{"formula": "Pd2Ge on AlSb(110)", "xc": "ML-DFT-r2SCAN", "interface energy E_int [J/m2]": 0.31}
{"formula": "HfSi2/6H-SiC(000-1) interface", "xc": "ML-DFT-r2SCAN", "interface energy E_int [J/m2]": 1.72}
{"formula": "IrGe on CdZnTe2(001)", "xc": "ML-DFT-r2SCAN", "interface energy E_int [J/m2]": 1.04}
{"formula": "LaS on AlGaN2(10-10)", "xc": "ML-DFT-r2SCAN", "interface energy E_int [J/m2]": 1.02}
{"formula": "YAu on ZnS(001)", "xc": "ML-DFT-r2SCAN", "interface energy E_int [J/m2]": -1.34}
{"formula": "Ag3Sn/CdS(10-10) interface", "xc": "ML-DFT-r2SCAN", "interface energy E_int [J/m2]": 0.53}
{"formula": "Cr3Ge/CdSe(10-10) interface", "xc": "ML-DFT-r2SCAN", "interface energy E_int [J/m2]": 1.57}
{"formula": "VNi2Ga/AlGaSb2(001) interface", "xc": "ML-DFT-r2SCAN", "interface energy E_int [J/m2]": 0.67}
{"formula": "LaGa2/Ga2AsSb(001) interface", "xc": "ML-DFT-r2SCAN", "interface energy E_int [J/m2]": 0.14}
{"formula": "TaAl3/CdZnTe2(001) interface", "xc": "ML-DFT-r2SCAN", "interface energy E_int [J/m2]": 1.23}
{"formula": "MgAg/Si(111) interface, with interfacial Se", "xc": "ML-DFT-r2SCAN", "interface energy E_int [J/m2]": 0.40}
{"formula": "GdSi/4H-SiC(000-1) interface", "xc": "ML-DFT-r2SCAN", "interface energy E_int [J/m2]": 1.93}